All results below come from a machine-learned surrogate that estimates what the named method would give; none is a calculation or measurement. Some random noise has been added.

Result for an interface between TiPdGe and Si(001) containing a single B atom replacing Si (remark: an idealized interface), surrogate r2SCAN level, dopant segregation energy (best interface site relative to the semiconductor interior, negative if the interface is preferred): -0.7 eV.
Here the neutral binding energy (referenced to the two isolated neutral defects, positive if pairing is favoured) for a single vanadium interstitial paired with In substituting for Ga at nearest-neighbour distance in Ga2O3 is given by surrogate HSE06 as about 0.9 eV.
Using surrogate HSE06, we find that the pair stabilization energy (energy saved by combining two neutral defects into a neutral complex) for an interstitial Ru atom paired with interstitial Cu at nearest-neighbour distance in germanium is 1.1 eV.
For the segregation energy (energy change on moving the dopant from inside the semiconductor to its most stable interface site) of W at an interstitial site at the interface of Nb3Ge (A15) on Si(001) (remark: an idealized interface), surrogate r2SCAN yields about -2.9 eV.
With exchange and correlation described by surrogate HSE06, the complex binding energy (sum of the two neutral formation energies minus that of the neutral pair) for silicon containing one Hf atom in place of a host Si atom and Cl on the Si sublattice as nearest neighbours is about 2.1 eV.
With the surrogate r2SCAN functional, the best-site segregation energy for a single Zn interstitial at the boundary between Si(001) and a film of LaGe (remark: an idealized interface) works out to -1.57 eV.
The short answer is that the surrogate HSE06 neutral-pair binding energy (positive when the pair is more stable than its separate neutral parts) for substitutional Bi on the Zn site and the As_O substitutional defect side by side in wurtzite ZnO is 2.0 eV.
Surrogate HSE06 neutral-pair binding energy (positive when the pair is more stable than its separate neutral parts) for the 1NN complex of an extra H atom between lattice sites with substitutional Ca on the Si site in Si: about 2.5 eV.
For In(101) on ruthenium diboride-type RuB2(210) with 6.8 atoms of S per square nanometre where the two meet (remark: this method has passed no lab check, and failed one on pairs that react), surrogate r2SCAN+rVV10 gives the relaxed work of adhesion as 0.9 J/m².
Turning to the Pd(111)/polar orthorhombic hafnia-type HfO2(110) interface after the addition of 4.1 atoms/nm² of H (remark: not checked against measurements), the surrogate r2SCAN relaxed separation work (lower of the values for leaving the impurity on the film or on the substrate) amounts to 1.2 J/m2.
Checked the surrogate r2SCAN segregation energy per atom (most stable interface position minus a position inside the semiconductor) for an interface between In and Ge(111) containing a substitutional Te atom (remark: an idealized interface) and got -1.52 eV.
Turning to Cr(110) deposited over Si at 9.6 atoms per nm² on antifluorite-type Na2O(111) (remark: not checked against measurements), the surrogate r2SCAN relaxed work of separation (impurity left on the energetically preferred surface) amounts to 0.6 J/m².
The surrogate r2SCAN result for the segregation energy (energy change on moving the dopant from inside the semiconductor to its most stable interface site) of substitutional Mg on the Si site at the junction of amorphous Y0.8Ta0.2O1.7 and SiGe3(001) (remark: an idealized interface; a learned potential made the glass) is -1.51 eV.
The surrogate r2SCAN+rVV10 number for the relaxed interfacial work of separation of the Pt(111)/β-YF3-type YF3(010) interface with a sheet density of 1.1e15 F atoms per cm² (remark: this method failed a lab check: a work of adhesion's change between two substrates) is 0.62 J/m2.
